According to ML-r2SCAN+rVV10 with HSE06 band edges, Fm-3m AcH2(111) on P42/mnm MgF2(110) (remark: this method failed a lab check) has an n-type SBH of 1.5 eV.